Machine-learning estimates, not calculations

[surrogate r²SCAN+rVV10] NdZn(100) [Pm-3m]/PbBrF(001) [P4/nmm] interface (remark: this method failed a lab check: work of separation): separation work = 1.33 J/m2
[surrogate r²SCAN+rVV10] Zr(0001) on an orthorhombic perovskite-structured LaScO3(010) substrate (remark: this method failed a lab check: a work of adhesion's change between two substrates): ideal work of separation (W_sep) = 2.16 J/m2
[surrogate r²SCAN+rVV10] P-6m2 LiPd(10-10) on P-3m1 Ta2C(0001): separation work = 4.25 J/m2
[surrogate r²SCAN+rVV10] Pnma GeSe(001) on R-3m KLaO2(10-14): separation work = 0.65 J/m2
[surrogate r²SCAN+rVV10] NbIr3(100) [Pm-3m]/CoPt(100) [P4/mmm] interface: separation work = 5.48 J/m2
[surrogate r²SCAN+rVV10] ZnTe(110) [F-43m]/HfO2(001) [P4_2/nmc] interface: separation work = 0.27 J/m2
[surrogate r²SCAN+rVV10] P4/nmm InBi(001) on Fm-3m CaO(100) (remark: this method failed a lab check: work of separation): separation work = 0.44 J/m2
[surrogate r²SCAN+rVV10] TaS2(0001) [P6_3/mmc]/MgAg(100) [Pm-3m] interface: separation work = 2.06 J/m2
[surrogate r²SCAN+rVV10] PdSi(101) [Pnma]/PdGe(101) [Pnma] interface: separation work = 3.07 J/m2
[surrogate r²SCAN+rVV10] TaSi2(10-11) [P6_422]/In(001) [I4/mmm] interface: separation work = 1.71 J/m2
[surrogate r²SCAN+rVV10] Fm-3m Rh(100) on Ibam Na3AgO2(001) (remark: this method failed a lab check: work of separation): separation work = 1.13 J/m2
[surrogate r²SCAN+rVV10] Mo3Si(110) [Pm-3n]/SrHg(111) [Pm-3m] interface: separation work = 2.38 J/m2
[surrogate r²SCAN+rVV10] Tl(0001) [P6_3/mmc]/YSi(111) [Cmcm] interface: separation work = 1.15 J/m2
[surrogate r²SCAN+rVV10] TlInS2(0001) [P6_3/mmc]/SiO2(100) [P4_12_12] interface: separation work = 1.01 J/m2
[surrogate r²SCAN+rVV10] Be(0001) [P6_3/mmc]/In(101) [I4/mmm] interface: separation work = 1.38 J/m2
[surrogate r²SCAN+rVV10] YGe(111) [Cmcm]/BiOI(001) [P4/nmm] interface (remark: this method failed a lab check: work of separation): separation work = 0.45 J/m2
[surrogate r²SCAN+rVV10] MoSi2(001) [I4/mmm]/Ga(111) [Cmce] interface: separation work = 2.01 J/m2
[surrogate r²SCAN+rVV10] TbMg(100) [Pm-3m]/Cu2HgSiS4(010) [Pmn2_1] interface (remark: this method failed a lab check: work of separation): separation work = 3.08 J/m2
[surrogate r²SCAN+rVV10] Fm-3m Pd(100) on P63/mcm Zr5Si3(10-11): separation work = 4.69 J/m2
[surrogate r²SCAN+rVV10] Nb2C(100) [Pnma]/NaBr(100) [Fm-3m] interface (remark: this method failed a lab check: work of separation): separation work = 0.73 J/m2
[surrogate r²SCAN+rVV10] AuSn(0001) [P6_3/mmc]/TlBiTe2(0001) [R-3m] interface (remark: this method failed a lab check: work of separation): separation work = 0.47 J/m2
[surrogate r²SCAN+rVV10] HfN(100) [Fm-3m]/AuSn(10-11) [P6_3/mmc] interface: separation work = 2.08 J/m2
[surrogate r²SCAN+rVV10] Nb2B3(111) [Cmcm]/Au(111) [Fm-3m] interface: separation work = 2.68 J/m2
[surrogate r²SCAN+rVV10] Mo2GaC(10-10) [P6_3/mmc]/IrO2(100) [P4_2/mnm] interface: separation work = 2.91 J/m2